* K3La2BiS6 in C2/m, (001) surface: ML-DFT-r2SCAN E_vac − E_VBM 3.41 eV
* MoBO3 in Cmcm, (130)-oriented surface: ML-r²SCAN+U+rVV10 E_vac − E_VBM 4.93 eV